Task: estimate the ML-r2SCAN shifted to the HSE06 gap result for CsK2Na2Ta5O15 [I-42m].
Answer: direct absorption onset at α = 10 μm⁻¹ 4.97 eV

Task: estimate the ML-r2SCAN+rVV10 with HSE06 band edges result for Fd-3m MgCu2(110) on top of P3_121 AlPO4(10-10), fit 2 (remark: this method failed a lab check).
Answer: p-type barrier height 6.32 eV

Q: What does ML-r²SCAN give for MgTiTeO6 [P-31c] (at 300 K)?
A: The v_median of heat-carrying phonons is 3.52 km s⁻¹.

Task: estimate the ML-r2SCAN+rVV10 result for Ba11KSb9 [Iba2].
Answer: Debye sound velocity vD 2.04 km s⁻¹

Task: estimate the ML-r²SCAN result for Mg12Si6Ru9Pt3Au10 [Pnma].
Answer: solar absorptance at zero transmittance 44.0 %

Task: estimate the ML-r²SCAN result for MnIn5 [C2/m].
Answer: Im ε_inter at ħω = 1 eV 67

Q: What does ML-r²SCAN give for NaYMgWO6 [P2_1]?
A: The F_vib(50 K) is 67.2 meV per atom.

Q: What does ML-r²SCAN give for V3W3Co2 [R32]?
A: The Curie–Weiss temperature is 66 K.